Estimates, from a fitted model

For each compound: ML-estimated lattice part of the thermal conductivity [W m⁻¹ K⁻¹]; ML-estimated bulk modulus K [GPa]; ML-estimated melting point [K]; ML-estimated formation enthalpy per atom [eV/atom]
Sr$_{2}$SnAu$_{2}$ 1.39 51 1315 -0.70
FeCoSnAs$_{3}$P 4.96 110 1131 -0.26
Mn$_{3}$Os$_{0.32}$Co$_{0.68}$Si 6.7 140 1561 -0.27
SrBe$_{2}$Sb$_{2}$ 7.3 54 1512 -0.46
K$_{2}$Fe$_{3}$S$_{4}$ (space group No. 13) 2.41 30 1241 -0.9
Ce$_{0.91}$Fe$_{4}$Sb$_{11.96}$As$_{0.01}$ 1.57 90 1215 -0.23
Nb$_{0.86}$Cr$_{0.85}$Fe$_{0.15}$Sb 3.87 140 1676 -0.25
NdPbAu 2.51 79 1414 -0.75